| formula | symmetry | theory | remark | highest optical phonon frequency at Γ [cm^-1] |
|---|---|---|---|---|
| Ga₄CuMgO₈ | #162 | ML-r2SCANh | without LO-TO splitting | 723 |
| ZnGeSe₃O₁₂ | #15 | ML-r²SCAN | without LO-TO splitting | 995 |
| LuAgSe₂ | #164 | ML-r2SCANh | without LO-TO splitting | 188 |
| LaSr₃Sb₆Te₂ | #11 | ML-r2SCAN+rVV10 | without LO-TO splitting | 175 |
| Sm2RaPbO6 | P21/c | ML-HSE06 | without LO-TO splitting | 606 |
| Bi₆Sr₂Ba₄Te₁₅ | #56 | ML-r2SCAN+rVV10 | without LO-TO splitting | 162 |
| RhTl₃Sc₁₂C₇ | #8 | ML-r²SCAN | without LO-TO splitting | 590 |
| NbCoCa₂O₆ | #1 | ML-r2SCAN+U | without LO-TO splitting | 807 |